| Formula | Symmetry | Method | DD-r2SCANH minimum direct gap minus fundamental gap [eV] |
|---|---|---|---|
| KNaNiTe₂ | Cc | ML-DD-r2SCANH with spin-orbit coupling | 0.432 |
| BiAg(SiO₃)₂ | C2 | ML-DD-r2SCANH with spin-orbit coupling | 0.130 |
| Ca₂Mg₂MnGe₂As₃P₃ | P1 | ML-DD-r2SCANH with spin-orbit coupling | 0.094 |
| Rb2NiSe2 | Cmmm | ML-DD-r2SCANH with spin-orbit coupling | 0.610 |